Machine-learning estimates, not calculations

Ga2O3 (C2/m), Te interstitial, q = +2, β-phase; ML-HSE06; activation energy for migration: 0.7 eV
LaAlO3 (R-3c), interstitial Cu diffusion, rhombohedral, charge 0; ML-HSE06; kinetic barrier to long-range diffusion: 1.2 eV